Approximate values from a learned model for materials that may not exist.

| Formula | Method | Shortest nearest-neighbor distance across the interface [Å] |
|---|---|---|
| Mo₂C(101) grown on PtSi(011) | ML-r2SCAN+rVV10 | 1.96 |
| Ti₂O(0001) grown on In₂Ge₂O₇(010) | ML-r2SCAN+rVV10 | 1.93 |
| Ti₅Si₄(001) grown on CuGaO₂(011̄2) | ML-r2SCAN+rVV10 | 1.84 |
| Ag₂SO₄(011) grown on IrGe(001) | ML-r2SCAN+rVV10 | 1.97 |
| MgSiN₂(010) grown on Ag₂BaSnSe₄(001) | ML-r2SCAN+rVV10 | 2.24 |
| RbTmO₂(0001) grown on NdCd(110) | ML-r2SCAN+rVV10 | 3.78 |
| InGaSb₂(100) [zincblende (110)] grown on MoSe₂(0001), fit 2 | ML-r2SCAN+rVV10 | 3.50 |
| R-3 In6WO12(12-3-1) on R-3m KLaS2(0001) | ML-r2SCAN+rVV10 | 2.44 |
| CaI₂(0001) grown on ZrCoBi(110) | ML-r2SCAN+rVV10 | 3.03 |
| GdGaO₃(100) grown on triclinic HfZrO₄(001) [baddeleyite (001)] | ML-r2SCAN+rVV10 | 2.00 |
| trigonal Si₃N₄(101̄0) grown on Cu(111), fit 4 | ML-r2SCAN+rVV10 | 1.91 |
| C2/m Nb6C5(11-1) on P42/mnm GeO2(110) | ML-r2SCAN+rVV10 | 2.05 |
| hexagonal YSi₂(101̄0) grown on FePt(001) | ML-r2SCAN+rVV10 | 2.34 |
| Fm-3m K2S(110) on Fm-3m HfO2(110) | ML-r2SCAN+rVV10 | 2.51 |
| SiO₂(001) (I4̄2d) grown on Ta₂Si(112), fit 2 | ML-r2SCAN+rVV10 | 1.93 |
| P63/mmc Ho(10-10) on Fm-3m HfC(100) | ML-r2SCAN+rVV10 | 2.38 |
| In₂Si₂O₇(010) grown on BaMg₂Bi₂(0001) | ML-r2SCAN+rVV10 | 1.95 |
| hexagonal Si₃N₄(0001) grown on NaCl(100) | ML-r2SCAN+rVV10 | 2.25 |
| Ni₃Se₂(101̄1) grown on t-HfO₂(100) | ML-r2SCAN+rVV10 | 1.97 |
| I4/mcm Ta2Ni(101) on Pbcn W2C(010) | ML-r2SCAN+rVV10 | 2.04 |
| R-3m Ge4As2Te7(0001) on I41/a BaAu2O4(112) | ML-r2SCAN+rVV10 | 1.86 |
| YSF(101̄0) grown on RbNdSe₂(0001) | ML-r2SCAN+rVV10 | 3.09 |
| BaPdS₂(010) grown on SrF₂(110) | ML-r2SCAN+rVV10 | 2.72 |
| Ti₅Se₄(110) grown on Hg₂GeSe₄(001) | ML-r2SCAN+rVV10 | 2.54 |